Machine-learning estimates, not calculations

AlN (P6$_{3}$mc, No. 186), Cl–vacancy pair moving on the N sublattice, wurtzite, singly negative; ML-predicted DFT-HSE06; migration barrier 5.13 eV
monoclinic HfO$_{2}$ (P2$_{1}$/c, No. 14), defect pair of an In substitutional on Hf and a N interstitial; surrogate DFT-HSE06 (remark: shallow levels aren't counted); transition level (2-/4-) above E$_{v}$ 3.92 eV
β-Ga$_{2}$O$_{3}$ (C2/m, No. 12), defect pair of a Re substitutional on Ga and a Si substitutional on O; ML-estimated DFT-HSE06; binding energy of the complex (> 0 is attractive) for Fermi level at the host's own trapped hole's level -3.82 eV
CuAu-I ordered InGaAs2 (P-4m2), Ge on In's site next to S on As's site, an ordered alloy; estimated DFT-HSE06 (remark: shallow levels aren't counted); transition level (2+/0) above E$_{v}$ 0.47 eV
h-BN (P6$_{3}$/mmc, No. 194), defect pair of a Lu substitutional on B and a F interstitial; ML-predicted DFT-HSE06; binding energy of the complex (> 0 is attractive) for (Lu$_{\mathrm{B}}$-F$_{\mathrm{i}}$)′ formed from Lu$_{\mathrm{B}}^{×}$ + F$_{\mathrm{i}}$′ 1.5 eV
GeO$_{2}$ (P4$_{2}$/mnm, No. 136), Fe hopping between interstitial positions, rutile, singly positive; ML-predicted DFT-HSE06; migration barrier 0.33 eV
C (Fd$\bar{3}$m, No. 227), S hopping between interstitial positions, diamond-cubic, doubly negative; ML-predicted DFT-r2SCAN; migration barrier 3.66 eV
romarchite (SnO), defect pair of a La substitutional on Sn and an O vacancy; ML-DFT-HSE06; binding energy of the complex (> 0 is attractive) for neutral defects 0.63 eV
diamond cubic Si (Fd$\bar{3}$m, No. 227), defect pair of a Si interstitial and a Si interstitial; ML-DFT-HSE06; binding energy of the complex (> 0 is attractive) for (Si$_{\mathrm{i}}$-Si$_{\mathrm{i}}$)$^{•}$ formed from Si$_{\mathrm{i}}^{×}$ + Si$_{\mathrm{i}}^{•}$ 3.39 eV
ZrO$_{2}$ (P2$_{1}$/c, No. 14), N hopping between interstitial positions, monoclinic, net charge +5; estimated DFT-HSE06; migration barrier 1.66 eV
rutile SnO$_{2}$ (P4$_{2}$/mnm, No. 136), defect pair of a Cl substitutional on O and a La substitutional on Sn; ML-predicted DFT-HSE06; binding energy of the complex (> 0 is attractive) for neutral defects 2.88 eV
InGaZnO$_{4}$ (P2/m, No. 10), defect pair of an O vacancy and a K interstitial, chemically ordered alloy; estimated DFT-HSE06 (remark: shallow levels aren't counted); transition level (3+/+) above E$_{v}$ 2.13 eV